Within ML-r2SCAN+rVV10 with HSE06 band edges, single-layer MoSSe (Se side down) supported on Au(110) (remark: this method failed a lab check) is found to have an electron barrier of 0.74 eV. Within ML-r2SCAN with HSE06 band edges, the AlGaAs2(001)/Hf2Au interface (remark: this method failed a lab check) is found to have an electron barrier of 0.73 eV. Within ML-hybrid DFT (HSE06), Sr4Tc5O15 (R-3m) is found to have an estimated band gap of 0.06 eV. ScHfCu2 (Cmcm) was studied in ML-DFT (r2SCAN), where its plasma frequency equals 3.29 eV. A (0 1 0) slab of Sr8CuTi2 (C2/m) was studied in ML-DFT (r2SCAN), where its work function equals 2.61 eV. the diamond(110)/Ti2Pd interface was studied in ML-r2SCAN with HSE06 band edges (remark: this method failed a lab check), where its electron barrier equals 4.29 eV. Within ML-DFT (r2SCAN), AlSr on amorphous Al2O3 (remark: a learned potential made the glass; this method failed a lab check) is found to have an effective work function of 3.27 eV. A (0 0 1) slab of Na4Zn3Si2Ni2S5 (P-1) was studied in ML-DFT (r2SCAN), where its ionization energy equals 2.85 eV. Within ML-r2SCAN+rVV10, Ca2RhSi (Amm2) is found to have an estimated band gap of 0.00 eV. Sc5HfAl6 (Immm) was studied in ML-DFT (r2SCAN), where its plasma frequency equals 3.19 eV. the largely disordered AlLa/a-ZrO2 interface, interfacial oxygen 2 nm⁻² was studied in ML-DFT (r2SCAN) (remark: a learned potential made the glass; this method failed a lab check), where its effective work function equals 3.47 eV. single-layer SnSe2 supported on Sn(100) was studied in ML-r2SCAN+rVV10 with HSE06 band edges (remark: this method failed a lab check), where its electron barrier equals 0.06 eV. amorphous silicon magnesium strontium oxide (Si0.65Mg0.29Sr0.06O1.65) was studied in ML-DFT (r2SCAN) (remark: a learned potential made the glass), where its formation energy equals -2.95 eV/atom. Within ML-DFT (r2SCAN), a-N-H-B-La (24 at.% H, 13 at.% B and 9 at.% La, balance N, mass density 1.950 g cm⁻³) (remark: a learned potential made the glass) is found to have a static dielectric constant of 10.2. Within ML-DFT (r2SCAN), HfGa2 on Si(111) is found to have an interface energy of 0.85 J/m². Within ML-r2SCAN+rVV10, Pt and Se on each other's sites in PtSe (R-3m) (charge: 0) is found to have an energy to exchange two nearby atoms of 2.40 eV. amorphous tellurium barium niobium oxide (Te0.75Ba0.13Nb0.12O1.93) was studied in ML-r2SCAN+rVV10 (remark: a learned potential made the glass), where its Young's modulus equals 43.1 GPa. Within ML-DFT (r2SCAN), Zr4NiGa (I422) is found to have a shear modulus of 25.3 GPa. Within ML-r2SCAN+rVV10 with HSE06 band edges, Si on As's site in CdAlAsSe (R3m) (in the growth that favours it most) (remark: further charges may be stable) is found to have a formation energy with Fermi level in mid gap of 1.14 eV. LaAl0.5In0.5O3/SrHfO3 on SrTiO3(001) was studied in an ML model of a dielectric-dependent hybrid+SOC (remark: this method failed a lab check), where its hole barrier from the first layer into the second equals 0.35 eV. two-layer GeBrSe4 was studied in ML-r2SCAN+rVV10 (remark: this method failed a lab check), where its work of separation equals 0.259 J/m². The (110) surface of CaRu2O5 (P42/mnm) (from the bulk band edges) was studied in ML-hybrid DFT (HSE06), where its ionization energy equals 5.77 eV. Within ML-DFT (r2SCAN), the (0001) surface of PbTa2V2S2 (P63/mmc) is found to have a work function of 4.40 eV. Pnma BaCl2(001) on P63/mmc BN(0001) was studied in ML-r2SCAN+rVV10 with HSE06 band edges, where its valence offset (film less substrate) equals -0.18 eV. Vac_{N} in Ga7BN8 (Cm) was studied in ML-hybrid DFT (HSE06) (remark: further charges may be stable), where its transition level above valence band (+1/0) equals 2.94 eV. Within ML-DFT (r2SCAN), FePtAu2 (P4mm) is found to have a phonon-limited resistivity at 300 K of 6.1 μΩ cm. LiZnGaSnP2Te2 (P-421m) was studied in ML-DFT (r2SCAN), where its mean lattice thermal conductivity with one isotope of each element at 300 K by the Boltzmann equation in r2SCAN equals 12.4 W/(m K). Within ML-DFT (r2SCAN), Sc-Fe-B metallic glass (11 at.% Fe and 6 at.% B, balance Sc) (remark: a learned potential made the glass; the modulus is about 15% above a fully relaxed glass's) is found to have a Young's modulus of 52.0 GPa. Within ML-r2SCAN with HSE06's shift, amorphous Zr71Sr29 oxide (remark: a learned potential made the glass; this method failed a lab check) is found to have an estimated Tauc gap of 5.26 eV. Within ML-DFT (r2SCAN), the (40-41) surface of Ti9Sc7N24 (R-3) is found to have a work function of 4.75 eV. Sr6YSc(AlO3)6 (R-3) was studied in ML-DFT (r2SCAN), where its mean electron mass equals 0.47 m_e. Hf6Cr12Si2As6O43 (Cc) was studied in ML-r2SCANh, where its static permittivity equals 13.2.